ScCu₃Zn₉ (C2/m) by ML-r2SCAN -> formation energy per atom -0.2 eV atom⁻¹